Rb2SnSb2Se6 in P-3 was studied in ML-r²SCAN+rVV10, where its shear modulus μ equals 12.7 GPa. Sr10Si2Ni5Ge3 in P4/mmm was studied in ML-r2SCAN, where its incompressibility equals 38.4 GPa. YTi3Mo5N10 (yttrium titanium molybdenum nitride) in P4mm was studied in ML-rev-vdW-DF2, where its estimated bandgap energy equals 0.00 eV. Na15RbPt8H16F64 in C2 was studied in ML-HSE06, where its estimated bandgap energy equals 4.25 eV. CrAu7Bi intermetallic in Pm was studied in ML-r2SCAN, where its estimated bandgap energy equals 0.00 eV. Silver on the boron site (Ag_{B}) in AgBO2 in R-3m was studied in ML-HSE06 (remark: further charges may be stable), where its (+1/0) charge transition level above the VBM equals 0.23 eV. the interface of β-Ga1.25Al0.75O3 with β-In0.5Al1.5O3, pseudomorphic on β-Ga2O3(−201) was studied in an ML model of a dielectric-dependent hybrid + SOC (remark: this method failed a lab check), where its band offset VBM(β-Al0.75Ga1.25O3) − VBM(β-Al1.5In0.5O3) equals -0.06 eV. Nb4WSi3 (niobium tungsten silicide) in I4/mcm was studied in ML-r2SCAN, where its E_f equals -0.62 eV/atom. Within ML-r2SCAN, a crystalline MgNb gate electrode on a-Al2O3, interfacial oxygen 7 nm⁻² (remark: a learned potential made the glass; this method failed a lab check) is found to have an EWF of 3.25 eV. Within ML-r2SCAN, a (0001) slab of HgTa2O6 (mercury tantalum oxide) in P-31m is found to have an ionization energy of 7.21 eV. Within ML-HSE06 + SOC, the interface of In0.3125Al0.6875As0.5P0.5 with Ge0.53125Si0.46875, pseudomorphic on Ge(001) (remark: this method failed a lab check) is found to have a band offset CBM(Si0.46875Ge0.53125) − CBM(In0.3125Al0.6875As0.5P0.5) of -0.31 eV. amorphous Nb54Ti27Hf19 oxide was studied in ML-r2SCAN (remark: a learned potential made the glass), where its zero-frequency dielectric constant equals 23.7.